Compound  Symmetry  Functional  Estimated bandgap [eV]
Cd₂SrCs₃F₉  P3̄m1  ML-DFT-r2SCAN  5.13
Sc₅In₄GeBi₉  Pnnm  ML-r²SCAN+rVV10  0.00
BaThCl6  P-31c  ML-r²SCAN+rVV10  4.99
C₁₈H₁₂O₁₄Y₂  P1̄  ML-r²SCAN+rVV10  3.47
CdTh₂P₂O₂  P4̄m2  ML-DFT-r2SCAN  1.12
TiMn₅Te₄  Cmmm  ML-r²SCAN+D4  0.00
ZnNi₁₂Hf₃  P4/mmm  ML-DFT-r2SCAN  0.00
Os₄GaAl₃Se₁₆  P1  ML-r²SCAN+rVV10  0.58